Neural-network predictions for known or invented materials (not first-principles results).

ML-r2SCAN+rVV10 run on hexagonal barium niobium sulfide (BaNb6S8) (No. 174), (0001) facet finished: vacuum work function = 2.9 eV
ML-r2SCAN run on La16Zn4Fe3Ru (F-43m), La and Zn on each other's sites, charge: 0 finished: formation energy of a pair of neighbouring anti-site defects = 1.2 eV
ML-r2SCAN with hybrid band edges run on silicon–amorphous Mg0.6Hf0.4O1.4 interface (remark: a learned potential made the glass; this method failed a lab check) finished: CBO (barrier for electrons) = 1.6 eV
an ML model of a dielectric-dependent hybrid with spin–orbit coupling run on potassium tantalate/lanthanum scandate heterojunction, (001) orientation, at the in-plane lattice constant of NdGaO3 (remark: this method failed a lab check) finished: valence band offset of KTaO3 with respect to LaScO3 = -0.3 eV
ML-HSE06 with spin–orbit coupling run on Al0.5625In0.4375As/Al0.25In0.75P0.5625Sb0.4375 heterojunction, (001) orientation, at the in-plane lattice constant of GaAs (remark: this method failed a lab check) finished: conduction band offset of Al0.25In0.75P0.5625Sb0.4375 with respect to In0.4375Al0.5625As = -0.2 eV
ML-r2SCAN run on fcc Ag, dilute Pt solute finished: E_sol relative to the pure solute element = 0.0 eV
ML-HSE06, on the structure from HSEsol run on rhombohedral lanthanum erbium scandium oxide (LaErSc2O6) (No. 166) finished: HSE06 electronic dielectric constant = 4.0
ML-HSE06 with spin–orbit coupling run on Zn0.25Mg0.75S0.4375Te0.5625/Cd0.3125Hg0.6875S heterojunction, (110) orientation, at the in-plane lattice constant of Ge (remark: this method failed a lab check) finished: valence band offset of Zn0.25Mg0.75S0.4375Te0.5625 with respect to Hg0.6875Cd0.3125S = 0.3 eV